ML estimates (not simulated directly):

1. HgO (mercuric oxide) (Pm-3m, cubic): ML-HSE06 hybrid DFT estimated VBM–CBM gap 0.0 eV
2. Si2H6ClISe (P-1): ML-HSE06 hybrid DFT estimated VBM–CBM gap 4.4 eV
3. AgInTe2 (I-42d), (110) surface: an ML model of the study of adsorption in HSE06+D4 (starting from r2SCAN's structures) HSE06+D4 adsorption energy of carbon 4.8 eV
4. Co64B25P5Fe6 glass: ML-r2SCAN meta-GGA (remark: a learned potential made the glass; the modulus is about 15% above a fully relaxed glass's) elastic modulus (E) 194 GPa
5. interface of InAlAs (50% In) with InP, coherently strained to (110)-oriented InAs0.4375P0.5625: ML-HSE06+SOC (remark: this method failed a lab check) valence band offset (In0.5Al0.5As relative to InP) 0.2 eV
6. Ba2CuInS4 (C2), Tm on Ba's site, in the growth that favours it most: ML-r2SCAN with HSE06 band edges (remark: further charges may be stable) midgap formation energy 1.5 eV
7. Hf1 Mg1 N2 (I4_1/amd, tetragonal), Ag substituting for Mg: ML-r2SCAN with HSE06 band edges (remark: further charges may be stable) (-/0) thermodynamic transition level above the valence band edge 0.6 eV
8. Ga1 S8 Zr4 (F-43m, cubic): ML-r2SCAN meta-GGA (remark: without LO-TO splitting) highest phonon wavenumber at q = 0 (without LO–TO splitting) 361 cm^-1